* NbCu14Ni9Cl (Pmm2): ML-r²SCAN −Re(ε)/Im(ε) at a wavelength of 633 nm 0.35
* Rb3NaCd2Cl8 (I4/mmm): ML-r²SCAN+rVV10 shifted to the HSE06 gap ordinary refractive index at 589 nm 1.68